## cubic SrSe(100)/rhombohedral ZnSnO3(11-20) heterostructure
ML-r2SCAN+rVV10 with HSE06 band edges results
hole barrier from the film into the substrate: 2.10 eV

## Ca2Ge2As3P (space group C2), Sb on Ge's site
ML-r2SCAN+rVV10 with HSE06 band edges results
remark: further charges may be stable
E(0/+) - E_VBM: 1.03 eV

## PtSn4/ZnO(0001) metal-semiconductor junction
ML-r2SCAN with HSE06 band edges results
remark: this method failed a lab check
n-type barrier height: -0.13 eV

## AgVP2 (02-21) (space group No. 164)
ML-r²SCAN results
γ_surf: 0.74 J m-2

## MgCdHfTe4 (space group No. 82)
ML-r²SCAN results
clamped-ion permittivity ε_∞ computed with the r2SCAN functional: 6.70

## Rb3YbSn4I3F10 (space group I4/mcm), (114) surface
ML-r2SCAN+rVV10 results
γ_surf: 0.27 J m-2

## Cs4CuIBr2 (space group No. 10)
ML-r2SCAN+rVV10 results
m_h*: 8.1 mₑ

## Ca7AlAg7SbAs7 (space group No. 82)
ML-HSE results
high-frequency dielectric constant ε_∞: 12.1

## Ni4SbN3 (space group P-6m2)
ML-r²SCAN results
estimated E_gap: 0.00 eV

## ScAsSe2S2 (space group No. 2)
ML-HSE results
high-frequency dielectric constant ε_∞: 6.23

## hafnium molybdate (space group No. 15), point defect Cl_{O}
ML-r2SCAN with HSE06 band edges results
remark: further charges may be stable
E(0/+) - E_VBM: 3.17 eV

## hexagonal WC(10-11) on cubic SrSe(100)
ML-r2SCAN+rVV10 with HSE06 band edges results
remark: this method failed a lab check
n-type barrier height: 0.56 eV

## In2TeSe2S2 (space group No. 132), point defect S_{Te}, growth conditions most conducive to defect formation
ML-r2SCAN+rVV10 with HSE06 band edges results
remark: further charges may be stable
defect formation enthalpy with the Fermi energy at midgap: 0.29 eV

## YCuOSe (space group No. 129)
ML-r²SCAN results
estimated E_gap: 1.76 eV

## Bi(0001) deposited on YF3(001)
ML-r2SCAN+rVV10 results
remark: this method failed a lab check
work of separation: 0.30 J m-2

## CaSiGe3AsP5 (space group No. 5)
ML-r2SCAN+rVV10 results
conduction-band effective mass: 0.41 mₑ

## calcium sulfide (space group No. 225), sulfur vacancy hopping, ion charge: -2, path: the easiest
ML-HSE06 on a learned potential's paths results
E_m: 2.05 eV

## NiSi64 (space group No. 166), calculated at 300 K
ML-r²SCAN results
lattice thermal conductivity κ_pure of isotopically pure material: 33 W/(m K)

## PbSnP4N8 (space group P2/c)
ML-r2SCAN+rVV10 results
m_h*: 1.92 mₑ

## bilayer Pd2AsTe2
ML-r2SCAN+rVV10 results
remark: this method failed a lab check
work of separation: 0.524 J m-2

## Al with Ir in solid solution (900 K)
ML-r²SCAN results
ΔG_seg (bulk → GB): -0.62 eV

## ordered BeTe0.5S0.5 (space group No. 122), point defect P_{S}
ML-HSE results
remark: further charges may be stable
E(−/0) - E_VBM: 0.72 eV

## Ta13.8Ti11.9La6.4O67.9 glass
ML-r2SCAN+rVV10 results
remark: a learned potential made the glass
Young's modulus: 96 GPa

## CaZrxHf1−xO3 (x = 0.25)–AgSbO3 heterointerface grown on CaSnO3(001)
an ML model of a dielectric-dependent hybrid+SOC results
remark: this method failed a lab check
electron barrier from the first layer into the second layer: -4.04 eV